Rough figures, taken from calculations and perturbed at random.

The n-type barrier height for the ThSe(100)/As2Te3(100) interface (remark: this method failed a lab check: a barrier's change between two metals on one substrate), according to approximate r²SCAN+rVV10 with HSE06 band edges, is about -0.3 eV.
Approximate HSE06 hybrid DFT | substitutional Sn on Ge or Si sites at the Si0.75Ge0.25/Si(110) interface (1.19×10¹⁴ per cm²) (remark: the alloy is an ordered stand-in) | segregation energy relative to bulk silicon | about -0.11 eV
With exchange and correlation described by approximate HSE06 hybrid DFT, the metastable (0/−1) CTL below the CBM for La_{Sr}–V_{Sr} in antiferrodistortive STO (remark: sensitive to the host's soft mode; the perfect host can distort, which the reference lacks) is 3.07 eV.
In approximate HSE06 hybrid DFT, the (+2/+1) CTL above the VBM associated with S on C's site next to interstitial C in 4H-SiC (P63mc) (remark: S_C–C_i(+2) is lower with its parts further apart) is 0.78 eV.
The (+1/0) CTL below the CBM obtained with approximate HSE06 hybrid DFT for C_{N}–Ge_{Si} in β-silicon nitride is about 4.31 eV.
The segregation energy relative to bulk silicon for an interstitial lithium impurity at the film-substrate interface of Si0.5Ge0.5 on Si(001) (1.69×10¹⁴ per cm²) (remark: the alloy is an ordered stand-in), according to approximate HSE06 hybrid DFT, is about 0.0 eV.
If you need the Eb ((F_{O}–Mg_{Hf})^• formed from F_{O}^• + Mg_{Hf}^×, energy cost of separating the pair) for F_{O}–Mg_{Hf} in monoclinic HZO (HfZrO4) (No. 7, an ordered alloy) (remark: the host may rearrange around F_O–Mg_Hf(+1); the host may rearrange around Mg_Hf(0)), approximate HSE06 hybrid DFT gives about 1.0 eV.
Going by approximate r2SCAN meta-GGA, the Eb ((C_{B}–V_{N})^•• formed from C_{B}^• + V_{N}^•, energy cost of separating the pair) for C_{B}–V_{N} in h-boron nitride (No. 194) (remark: C_B–v_N can rearrange into a lower defect) should be about -1.0 eV.
For an interfacial Mg_Ge or Mg_Si defect in the Ge/Si(110) heterostructure (0.8×10¹⁴ per cm²), approximate r2SCAN meta-GGA gives the segregation energy relative to bulk germanium as about 0.06 eV.
With approximate r2SCAN meta-GGA, the highest transition state energy for dopant hopping for the C–vacancy pair moving on the O sublattice in α-quartz germania (No. 152, q = -2) is 2.37 eV.
